1. Ga<sub>2</sub>Mg<sub>2</sub>O<sub>3</sub> (Cm), (110)-oriented surface: ML-DFT-r2SCAN adsorption energy of O by r2SCAN -0.52 eV
2. Cs3MoO5 (Ibam): ML-DFT-r2SCAN hole mass 9.1 m_e
3. Ag<sub>3</sub>PO<sub>4</sub> (Pmn2<sub>1</sub>), selenium-on-phosphorus substitution: ML-DFT-HSE06 (remark: further charges may be stable) transition level above valence band (+1/0) 1.47 eV
4. ordered BeSn<sub>0.5</sub>Si<sub>0.5</sub>P<sub>2</sub> (I-4): ML-DFT-r2SCAN mean lattice thermal conductivity with one isotope of each element at 300 K by the Boltzmann equation in r2SCAN 48 W/(m K)